Properties predicted by machine learning for materials that may not exist.

[ML-DFT (r2SCAN)] Mn in Ni at 500 K: ΔG_seg at grain boundaries = -0.22 eV
[an ML model of a learned potential] non-crystalline Si0.93Al0.07O1.218N0.498: mass density = 2.54 g/cm³
[ML-r2SCAN+rVV10] Al(111)/scheelite-type LiYF4(112) (remark: this method failed a lab check): W_sep = 0.35 J/m2
[ML-DFT (r2SCAN)] amorphous SiO2/HfO2 interface modified by an oxide layer of 75 at.% Mo and 25 at.% Tm on a cation basis (remark: a learned potential made the glass; this method failed a lab check; the HfO2 is largely crystalline): ΔV_T = -0.180 V
[ML-DFT (r2SCAN)] InFe2N3(010) slab (Cmc21): VBM depth below vacuum = 4.83 eV
[ML-r2SCAN+rVV10] non-crystalline (Ga2O3)0.342(ZrO2)0.389(ZnO)0.268 (remark: a learned potential made the glass): mass density = 5.31 g/cm³
[ML-r2SCAN with HSE06 band edges] BaAuScS3 (P21/m), missing scandium atom, in the growth limit that most favours this defect (remark: further charges may be stable): formation energy for E_F in the middle of the band gap = 1.00 eV
[ML-hybrid DFT (HSE06)] CuRu2O6 (C2): estimated band gap = 0.93 eV